ML-r²SCAN gives the a-Al₂O₃–crystalline Ta₃HfN₄ interface (remark: a learned potential made the glass) an unrelaxed W_sep of 1.04 J m-2.